tetragonal Li12Al6In3SiGe2 (102) [P4/mmm, #123]
functional: ML-DFT-r2SCAN
adsorption energy of O by r2SCAN: -1.99 eV

trigonal Nb3B2 (0001) [P-3m1, #164]
functional: ML-BEEF-vdW, on RPBE's structures
adsorption energy of H by BEEF-vdW: -1.07 eV

hexagonal SrIr2Fe3 (20-21) [P6/mmm, #191]
functional: ML-DFT-r2SCAN
adsorption energy of F by r2SCAN: -2.13 eV

YAg5 [F-43m], (110) surface
functional: ML-RPBE
adsorption energy of N by RPBE: -0.36 eV